Approximate values from a learned model for materials that may not exist (not first-principles results).

We ran ML-r2SCAN with HSE06 band edges on ZrB12 on α-Ga2O3(0001) (remark: this method failed a lab check) and found that its electron barrier is 0.25 eV.